Source of all values: a machine-learned model estimating the named method's output, not calculations or measurements. Some random noise has been added.

ML-estimated r2SCAN | an extra Fe atom between lattice sites at the Si(110) face beneath a layer of Ni3Ge (Cu3Au type) (remark: an idealized interface) | bulk-to-interface segregation energy | -2.57 eV
We report the ML-estimated HSE06 binding energy (neutral pair relative to its separate neutral parts, positive if bound) for one F atom in an interstitial position and a single Be atom replacing Ge side by side in SiGe as 1.5 eV.
This section concerns Ge with In on the Ge sublattice sitting right next to Pd at an interstitial site, whose defect-pair binding energy (all species neutral, positive for attraction) in ML-estimated HSE06 is 1.03 eV.
The ML-estimated r2SCAN result for the segregation energy (negative when the best interface site is more stable than a site inside the semiconductor) of an interstitial Cl atom at the boundary between Si(111) and a film of ZrCu5 (remark: an idealized interface) is -1.91 eV.
We consider F on the O sublattice and Si on the O sublattice side by side in Y2O3, for which the ML-estimated HSE06 pair binding energy (energy of the isolated neutral defects minus that of the neutral pair) is 2.6 eV.
